| crystal | space group | system | theory | result |
|---|---|---|---|---|
| F4 O2 Rb3 | P4₂/mnm | at T = 300 K | ML-r2SCAN+U | median phonon lifetime (heat-carrying modes) 3.51 ps |
| Sr4Zn3SnTe4O4 | Cm | - | ML-r2SCAN+rVV10 | electron effective mass along [001] 1.84 m_e |